Rough figures, taken from calculations and perturbed at random

approximate r²SCAN run on rutile GeO2, interstitial cobalt (Co(i)) diffusion, charge state +2, unpaired electrons: 1 (remark: By the program's test, r2SCAN's top is a crossing of two electronic states, and not a smooth saddle; If the spin changes on the way, to 3 unpaired electrons, the barrier in r2SCAN could be as low as 0.66 eV; If the spin changes on the way, to 3 unpaired electrons, the barrier in HSE06 could be as low as 0.41 eV) finished: E_mig along [0 0 1] = 1 eV